Rough figures, taken from calculations and perturbed at random

compound, symmetry, system, functional, remark, transition level above valence band (+3/+1) [eV]
o-HfO₂, "Pca2₁, No. 29", C–Y defect pair (C_{O}–Y_{Hf}), approximate HSE, the host may rearrange around C_O–Y_Hf(+3), 2.93